# Predictions of a model fitted to DFT for known or invented materials (not calculations)

formula & space group & theory & lowest volume plasmon energy Ep [eV] \\
\hline
Ir4Si3Ge & Pm & ML-DFT (r2SCAN) & 22.2 \\
V4Os4Ni3 & I4/mmm & ML-DFT (r2SCAN) & 14.3 \\
Al₂La & Cmcm & ML-DFT (r2SCAN) & 12.8 \\
Ga₂Sn₅ & R3̄m & ML-DFT (r2SCAN) & 13.2 \\
Mg₄Au₃Ga & C2/m & ML-DFT (r2SCAN) & 10.3 \\
Ba₄MgIr₅ & P4/mmm & ML-DFT (r2SCAN) & 9.5 \\
Rh₃NiSi₂ & Pmc2₁ & ML-DFT (r2SCAN) & 22.0 \\
Ti₁₂Al₃Sb & P2 & ML-DFT (r2SCAN) & 17.0 \\
Pt₂SiAs & P4/mmm & ML-DFT (r2SCAN) & 18.3 \\
Ba2InC & Cmcm & ML-r2SCAN+rVV10 & 9.0 \\
PtMn₂ & Fm3̄m & ML-DFT (r2SCAN) & 12.2 \\
LaIrSn2 & Cmcm & ML-DFT (r2SCAN) & 13.7 \\
Sr₂CuTl₃ & P6̄ & ML-DFT (r2SCAN) & 10.1 \\
Co₄SiAl₅ & P4/mmm & ML-DFT (r2SCAN) & 20.0 \\
In₂CoGe₂Rh₂ & R3̄m & ML-DFT (r2SCAN) & 15.7 \\
Ca₂IrGe & P2₁/m & ML-DFT (r2SCAN) & 12.0 \\
Sr₂AgGa & Pmmm & ML-DFT (r2SCAN) & 9.7 \\
KAg13 & P4/nmm & ML-DFT (r2SCAN) & 5.5 \\
Y8Al17IrPt3 & Cmcm & ML-DFT (r2SCAN) & 14.9 \\
Pt₂ScSn & P3̄ & ML-DFT (r2SCAN) & 13.0 \\
Zr₂B₃W & R3̄m & ML-DFT (r2SCAN) & 21.3 \\
BaLaZn₁₀Au₄ & I2₁2₁2₁ & ML-DFT (r2SCAN) & 11.0 \\
VFeRuSb & F4̄3m & ML-DFT (r2SCAN) & 19.7 \\
CaMgPdMn₃ & Pmma & ML-DFT (r2SCAN) & 11.3 \\
Ta₂FeCoRh₂Mn₂ & R3̄m & ML-DFT (r2SCAN) & 14.7 \\
Mg5MnSb4Pt6Rh6 & R-3m & ML-DFT (r2SCAN) & 17.2 \\
ZrRhW₄ & F4̄3m & ML-DFT (r2SCAN) & 16.0 \\
Rh₂Mg & P6₃/mmc & ML-DFT (r2SCAN) & 11.9 \\
Hf4PN3 & R-3m & ML-DFT (r2SCAN) & 17.8 \\
Y₄PdCu₃ & Pmm2 & ML-DFT (r2SCAN) & 12.3 \\
LaScInGa₂ & I4̄m2 & ML-DFT (r2SCAN) & 13.0 \\
Sc₂CoAl₃ & P6₃/mmc & ML-DFT (r2SCAN) & 15.8 \\